Machine-learning estimates, not calculations

At the surrogate DFT-HSE06 level, a Ca(In)-Li(i) pair in zinc-blende indium monophosphide shows an E_bind (neutral defects, energy cost of separating the pair) of 1.77 eV. At the ML-predicted DFT-HSE06 level, an As(O)-Ga(Si) pair in α-quartz silicon(IV) oxide (remark: shallow levels aren't counted) shows a transition level ε(2-/-) measured from the VBM of 5.5 eV. At the ML-predicted DFT-r2SCAN level, interstitial aluminum (Al(i)) diffusion in zircon-type hafnium(IV) silicate (q = -1) shows a migration barrier of 1.07 eV. According to ML-predicted DFT-HSE06, a Br(N)-O(N) pair in wurtzite aluminium nitride has an E_bind (Br(N) (q = +2) + O(N) (q = +1) -> (Br(N)–O(N)) (q = +3), energy cost of separating the pair) of -0.89 eV. At the surrogate DFT-HSE06 level, an Y(Zn)-Li(i) pair in wurtzite zinc monoxide shows an E_bind (p-type limit, EF = Ev, energy cost of separating the pair) of -0.39 eV. According to surrogate DFT-HSE06, a Sc(Zr)-Cu(i) pair in monoclinic zirconium(IV) oxide (P2_1/c) has an E_bind (Sc(Zr) (q = 0) + Cu(i) (q = +2) -> (Sc(Zr)–Cu(i)) (q = +2), energy cost of separating the pair) of 0.86 eV. According to estimated DFT-HSE06, S on Si's site next to interstitial F in diamond cubic Si (Fd-3m) has an E_bind (EF = Ev + Eg/2, energy cost of separating the pair) of 1.53 eV. According to ML-predicted DFT-HSE06, vacancy-assisted diffusion of substitutional niobium on zinc sites in zinc-blende ZnS (q = +1) has a migration barrier of 1.77 eV.